Calculated results with some random noise added

Crystal	Symmetry	System	Method	Remark	Result
4H-SiC	-	O-O pair (O$_{i}$–O$_{i}$)	approximate HSE06	O_i–O_i(+2) can rearrange into a lower defect	E$_{CBM}$ - E(0/+2) 2.13 eV
ferroelectric orthorhombic HfO$_{2}$	-	Sc-Sr pair (Sc$_{Hf}$–Sr$_{Hf}$)	approximate HSE06	-	E$_{CBM}$ - E(-3/-1) 3.97 eV
wurtzite AlN	No. 186	Li-Zn pair (Li$_{Al}$–Zn$_{Al}$)	approximate HSE06	-	E$_{CBM}$ - E(-2/-1) 3.43 eV
beta-Si$_{3}$N$_{4}$	No. 176	Ge-Si pair (Ge$_{Si}$–Si$_{N}$)	approximate HSE06	Ge_Si–Si_N can rearrange into a lower defect	E$_{CBM}$ - E(+2/+3) 4.92 eV
rhombohedral LaAlO$_{3}$	-	vacancy-H pair (V$_{O}$–H$_{i}$)	approximate HSE06	the atom fills the vacancy	E$_{CBM}$ - E(+1/+3) 2.96 eV
corundum (Al$_{2}$O$_{3}$)	-	Ge-Hf pair (Ge$_{Al}$–Hf$_{Al}$)	approximate HSE06	some electrons of Ge_Al–Hf_Al(-4) may be the host's own; Ge_Al–Hf_Al(-4) may not be converged; the host may rearrange around Ge_Al–Hf_Al(-4)	E$_{CBM}$ - E(-4/-2) 0.02 eV
cubic BN	-	C-vacancy pair (C$_{B}$–V$_{N}$)	approximate HSE06	C_B–v_N can rearrange into a lower defect; at or just beyond a band edge in HSE06	E$_{CBM}$ - E(+2/+3) 6.31 eV
zinc-blende InP	-	As on the In site (As$_{In}$)	approximate HSE06	-	E$_{CBM}$ - E(0/+1) 0.29 eV